ML estimates for known or invented materials (not calculations).

Within ML-r2SCAN, a crystalline HfNb gate electrode on a-Al2O3, with 4.5 interfacial O atoms per nm² (remark: a learned potential made the glass; this method failed a lab check) is found to have a WF_eff of 3.7 eV.

Ag2MgSnSe4 (I-4, tetragonal) was studied in ML-r2SCAN+rVV10 (remark: without LO-TO splitting), where its highest Γ-point phonon frequency equals 286 cm^-1.

TePtSe2O8 (Cc, monoclinic) (absolute temperature 300 K) was studied in ML-r2SCAN, where its isotopically pure κph equals 2.1 W m-1 K-1.

Within ML-HSEsol, Mg2Be4HgSe6S (Pca2_1, orthorhombic) (remark: without LO-TO splitting) is found to have a highest Γ-point phonon frequency of 558 cm^-1.

Within ML-HSE06, C8H5MnO3 (P2_1/c, monoclinic) is found to have an ion-clamped dielectric constant of 3.0.

Within ML-r2SCAN+rVV10, InV2Se (P4/mmm, tetragonal) is found to have an incompressibility of 75 GPa.

Within ML-r2SCAN and r2SCAN+rVV10, CaI2 (P-3m1, trigonal) is found to have an ion-clamped dielectric constant of 3.6.

the RhIn2Ga(310) surface (P4_2/mnm, tetragonal) was studied in ML-r2SCAN+rVV10, where its WF equals 4.3 eV.